Surrogate-model predictions

Crystal; Method; Remark; Ideal work of separation (W_sep) [J m-2]
cubic FeNi₃(100)/hexagonal NbN(10-10); ML-r²SCAN+rVV10; -; 3.5
tetragonal CuAu(101)/orthorhombic ScSi(010); ML-r²SCAN+rVV10; -; 2.41
Pm-3m ThTe(110) on Pnma HfSi(110); ML-r²SCAN+rVV10; -; 2.06
Im-3m Na(110) on Pmc21 AlGaN2(100) [wurtzite (11-20)]; ML-r²SCAN+rVV10; this method failed a lab check: work of separation; 0.94
cubic ScSe(100)/tetragonal HgI₂(001); ML-r²SCAN+rVV10; this method failed a lab check: work of separation; 0.84
cubic LaSn₃(110)/tetragonal ThOSe(001); ML-r²SCAN+rVV10; this method failed a lab check: work of separation; 0.76
Fdd2 Y3Ge5(011) on Fm-3m Pd(100); ML-r²SCAN+rVV10; -; 3.8
C15 YPt₂(100)/TiSi₂(010) [Cmcm]; ML-r²SCAN+rVV10; -; 3.32